{"compound": "amorphous Nb0.8Ti0.2O2.4 on Si", "method": "ML-r2SCAN with hybrid band edges", "remark": "a learned potential made the glass; this method failed a lab check", "electron barrier [eV]": 0.18}
{"compound": "amorphous Ti₀.₈Zn₀.₂O₁.₈/GaN", "method": "ML-r2SCAN with hybrid band edges", "remark": "a learned potential made the glass; this method failed a lab check", "electron barrier [eV]": 0.77}
{"compound": "amorphous Ca₀.₇Nb₀.₃O₁.₄₅/GaSb", "method": "ML-r2SCAN with hybrid band edges", "remark": "a learned potential made the glass; this method failed a lab check", "electron barrier [eV]": 1.82}
{"compound": "amorphous Hf₀.₇Tm₀.₃O₁.₃₅N₀.₃₄/1L-WS₂", "method": "ML-r2SCAN with hybrid band edges", "remark": "a learned potential made the glass; this method failed a lab check; 4f levels left out", "electron barrier [eV]": 2.15}
{"compound": "amorphous B₀.₉Y₀.₁O₀.₉₁N₀.₃₉/1L-MoTe₂", "method": "ML-r2SCAN with hybrid band edges", "remark": "a learned potential made the glass; this method failed a lab check", "electron barrier [eV]": 2.49}
{"compound": "amorphous Si₀.₈Y₀.₂O₁.₉/Ge", "method": "ML-r2SCAN with hybrid band edges", "remark": "a learned potential made the glass; this method failed a lab check", "electron barrier [eV]": 4.03}
{"compound": "amorphous Si₀.₆Zr₀.₄O₁.₂₂N₀.₅₂/GaAs", "method": "ML-r2SCAN with hybrid band edges", "remark": "a learned potential made the glass; this method failed a lab check", "electron barrier [eV]": 1.95}
{"compound": "amorphous Sm₀.₇Dy₀.₃O₁.₅/4H-SiC", "method": "ML-r2SCAN with hybrid band edges", "remark": "a learned potential made the glass; this method failed a lab check; 4f levels left out", "electron barrier [eV]": -0.32}